Estimates from a network trained on simulations for possibly hypothetical materials (not simulated directly)

ML-r²SCAN run on hexagonal BaS4Sn3(21-30) slab [P-62c], from the bulk band edges finished: EA = 3.3 eV
ML-r²SCAN run on tetragonal Cu4TlZr5 [P4/mmm] finished: ratio of absorption cross-section to particle volume for a small sphere suspended in water at wavelengths of 400 to 700 nm = 18 μm²/μm³
ML-r²SCAN run on pyrite-type osmium diselenide finished: predicted SOC-corrected minimum direct gap = 0.5 eV
ML-r²SCAN run on BaRh2GaGe [P4/nmm] finished: wavelength of the reflectance dip = 554 nm